These calculated values have been blurred a little, so none is exact

Formula	Space group	System	Functional	Remark	Result
InP	-	defect pair of Cd on the In site and a P vacancy	approximate DFT-HSE06	-	pairing energy (isolated defects minus complex) for Cd_In (q = -1) + V_P (q = +1) ⇌ (Cd_In-V_P) (q = 0) 0.76 eV
tetragonal SrTiO3	I4/mcm	defect pair of an O vacancy and the H interstitial	approximate DFT-HSE06	sensitive to the host's soft mode; the perfect host can distort, which the reference lacks; the atom fills the vacancy	pairing energy (isolated defects minus complex) for n-type limit, EF = Ec 2.33 eV
alpha-Al2O3	-	defect pair of Ge on the Al site and Si on the Al site	approximate DFT-HSE06	-	ε(0/2+) − Ev 4.94 eV
Ge	-	defect pair of As at a substitutional site and S at a substitutional site	approximate DFT-HSE06	at or just beyond a band edge in HSE06	ε(-/+) − Ev 0.99 eV
GaAs	-	defect pair of N on the As site and the H interstitial	approximate DFT-HSE06	the host may rearrange around N_As–H_i(-1)	ε(-/0) − Ev 1.1 eV
β-Ga2O3	C2/m	defect pair of Be on the Ga site and N on the O site	approximate DFT-HSE06	-	ε(2-/-) − Ev 3.57 eV
beta-Si3N4	P6_3/m	defect pair of C on the N site and Ti on the Si site	approximate DFT-HSE06	-	ε(2-/-) − Ev 4.61 eV
InGaZnO4	P2/m	Zn on Ga's site next to interstitial H, an ordered alloy	approximate DFT-HSE06	-	pairing energy (isolated defects minus complex) for Zn_Ga (q = -1) + H_i (q = +1) ⇌ (Zn_Ga-H_i) (q = 0) 0.55 eV